compound  space group  theory  largest longitudinal d [pC/N]
Ag2SiSe2S  No. 8  ML-r2SCAN+rVV10 and r2SCAN  10.3